In place of calculations or measurements, all entries below give a machine-learned model's estimate of what the named method would yield. Some random noise has been added.

The table lists the ML-predicted r2SCAN relaxed work of separation (cost per unit area of detaching the film, with the impurity on the more favourable face) for the interface between Co(0001) and SrO-ended SrTiO3(001) (cubic perovskite structure) containing 5.3 atoms of Al per square nanometre (remark: not checked against measurements) as 1.9 J/m2.
Note on an interface holding Ti impurities at 6.0e14 cm⁻² between Ti(0001) and Sr-ended orthorhombic perovskite-type SrHfO3(010) (remark: this method failed a lab check: a work of adhesion's change between two substrates): relaxed adhesion energy (work per area to split the interface, minimized over which surface keeps the impurity) with ML-predicted r2SCAN+rVV10 is 1.8 J/m².
The entry for Bi(0001) bonded to Mo-ended cubic perovskite-type SrMoO3(001) with O at 1.83 monolayer coverage in between (remark: this method has passed no lab check, and failed one on pairs that react) records the ML-predicted r2SCAN+rVV10 work of separation as about 1.00 J/m².
What does ML-predicted r2SCAN give for the work of separation (relaxed separated slabs minus the joined interface, per unit area, with the impurity on its preferred side) of NiAl(110) on α-MoB-type MoB(110) with Cl at a coverage of 0.61 ML where the two meet (remark: not checked against measurements)? about 0.3 J/m2.
Based on ML-predicted r2SCAN+rVV10, the relaxed film-substrate work of separation for V-ended aluminium diboride-type VB2(0001) coated with Bi(0001), with 4.1e14 B atoms per square centimetre at the boundary (remark: this method has passed no lab check, and failed one on pairs that react) is estimated at about 1.38 J/m².
Entry for NbB(010) (CrB structure) covered first with 1/4 ML of O and then with TiN(001) (remark: this method has passed no lab check, and failed one on pairs that react): ML-predicted r2SCAN+rVV10 impurity-modified work of separation = 1.4 J/m2.
This section concerns an overlayer of NiAl(110) on CuAl2-type Ni2B(112) with 0.65 ML of B at the buried interface (remark: this method has passed no lab check, and failed one on pairs that react), whose relaxed film-substrate work of separation in ML-predicted r2SCAN+rVV10 is about 3.04 J/m².
The value we adopt for the ML-predicted r2SCAN interfacial work of separation of the Ta(110)/Pd2Si(10-11) (Fe2P structure) stack with N at a coverage of 0.18 ML between the layers (remark: not checked against measurements) is about 2.7 J/m2.
At the ML-predicted r2SCAN level, the relaxed work of separation for an interface holding 14.0 atoms of Ti per square nanometre between Ag(001) and fluorite-type CdF2(111) (remark: not checked against measurements) is 1.3 J/m2.
The relaxed adhesion energy (work per area to split the interface, minimized over which surface keeps the impurity) for the Cd(0001)-on-B-ended HfB2(0001) (aluminium diboride structure) interface carrying 0.85 ML of B (remark: this method has passed no lab check, and failed one on pairs that react), according to ML-predicted r2SCAN+rVV10, is 1.6 J/m2.
The entry for the Sn(100)/Hf-ended SrHfO3(101) (orthorhombic perovskite structure) junction incorporating 6.0 O atoms per square nanometre (remark: this method failed a lab check: a work of adhesion's change between two substrates) records the ML-predicted r2SCAN+rVV10 impurity-modified work of separation as 1.4 J/m².
In the ML-predicted r2SCAN+rVV10 description of the Au(111)/Pt-ended PtCoO2(0001) (delafossite structure) junction incorporating Si at 0.86 monolayer coverage (remark: this method has passed no lab check, and failed one on pairs that react), the relaxed work of adhesion is about 2.2 J/m².
Question: For the CuPd(110)/anti-anatase-type Mo2N(001) boundary decorated with a sheet density of 8.3e14 C atoms per cm² (remark: this method has passed no lab check, and failed one on pairs that react), what is the relaxed work of adhesion in ML-predicted r2SCAN+rVV10? Answer: about 1.4 J/m2.
The predicted relaxed work of separation for an overlayer of Mo(110) on V-ended A15-type V3Si(001) with O at a coverage of 0.83 ML at the buried interface (remark: not checked against measurements), using ML-predicted r2SCAN, is 2.3 J/m².
The table lists the ML-predicted r2SCAN+rVV10 impurity-modified work of separation for an interface holding 3.8e14 S atoms per square centimetre between Ba(110) and rock salt-type TiC(110) (remark: this method has passed no lab check, and failed one on pairs that react) as 2.1 J/m2.
The ML-predicted r2SCAN data give the relaxed interfacial work of separation for the interface between Pd(001) and delafossite-type PtCoO2(11-20) containing 8.1 atoms of C per square nanometre (remark: not checked against measurements) as 1.7 J/m2.
System: a film of Ag(001) on MoB2(10-14) (rhombohedral MoB2 structure) with O at a coverage of 0.89 ML at the interface (remark: not checked against measurements); functional: ML-predicted r2SCAN; relaxed interfacial work of separation: 0.69 J/m2.
